Estimated by a model fitted to DFT

Compound, Space group, System, Functional, Remark, Result
bixbyite In2O3, -, Ga–Sc complex (Ga_{In}–Sc_{In}), estimated HSE06 hybrid DFT, shallow levels aren't counted, E_c − ε(1+/0) 2.08 eV
zincblende ZnS, No. 216, "interstitial Li diffusion, q=+1", ML-predicted r2SCAN meta-GGA, -, migration barrier 0.59 eV